A fitted model's guesses for materials that may not exist (not simulated directly)

With ML-DFT (r2SCAN), we obtain for Ca3PPt8 (R3m) a longitudinal sound speed of 4.3 km/s. Calculations on BiZr2Nb2 (P4/nmm) with ML-DFT (r2SCAN) yield a longitudinal sound speed of 4.2 km/s. Calculations on Pt2AgAu (R3m) with ML-DFT (r2SCAN) yield a longitudinal sound speed of 3.8 km/s. Calculations on LaRuBSb (P4/nmm) with ML-DFT (r2SCAN) yield a longitudinal sound speed of 4.4 km/s.